Predictions of a model fitted to DFT (not simulated directly).

Task: estimate the ML-r2SCAN meta-GGA result for YbO2Zn10 in No. 166.
Answer: elastic tensor component C13 62 GPa

Q: What does ML-r2SCAN meta-GGA give for La7As4Pd8Pt4 in No. 38?
A: The elastic tensor component C13 is 84 GPa.

Task: estimate the ML-r2SCAN meta-GGA result for Cu2RhIn in No. 123.
Answer: elastic tensor component C13 130 GPa

Task: estimate the ML-r2SCAN meta-GGA result for TcCl3In4 in No. 123.
Answer: elastic tensor component C13 19 GPa